All results below come from a machine-learned surrogate that estimates what the named method would give; none is a calculation or measurement. Some random noise has been added.

Note on Sn at a site normally held by Si adjacent to the Zr interstitial in SiGe (F-43m): pair binding energy (neutral charge states, negative if unbound) with estimated HSE06 is 0.1 eV.
If estimated HSE06 is used for a vacant site bordered by one Zn and two Ga in substitutional positions in Si, the resulting full dissociation energy (cost of separating the cluster into a vacancy and individual dopants, all neutral) is 4.5 eV.
The estimated HSE06 value of the interstitial binding energy (relative to the existing neutral cluster and a distant neutral interstitial, positive if bound) for interstitial Mn held at a vacant site bordered by one In in substitutional positions in Ge is about 2.8 eV.
The predicted total binding energy (energy released on assembling the neutral cluster from isolated neutral defects) for the vacancy-dopant cluster CZn3V in Ge, using estimated HSE06, is about 2.7 eV.
The estimated HSE06 pair binding energy (energy of the isolated neutral defects minus that of the neutral pair) for interstitial Co as a nearest neighbour of the Ni_Si substitutional defect in silicon is 1.75 eV.
In estimated HSE06, the trapping energy (energy released when the neutral cluster binds one more neutral interstitial) associated with a dopant-vacancy complex of composition Te3V in Si (Fd-3m) after capturing interstitial Mo is 1.2 eV.
In this work, the defect-pair binding energy (all species neutral, positive for attraction) for O occupying one Ge site immediately neighbouring a substitutional F atom in germanium at the estimated HSE06 level is 1.9 eV.
Turning to one Cd atom in place of a host Si atom and the B_Si substitutional defect side by side in silicon, the estimated HSE06 neutral-pair binding energy amounts to 0.6 eV.
